Machine-learning estimates, not calculations

compound, method, remark, result
fcc Cu(110) on L10 MnPt(001), surrogate r2SCAN+rVV10, -, ideal work of separation (W_sep) 3.4 J/m²
Pb(001)/X1 oxyorthosilicate-structured La2SiO5(100) interface, surrogate r2SCAN+rVV10, this method failed a lab check: a work of adhesion's change between two substrates, separation work 0.6 J/m²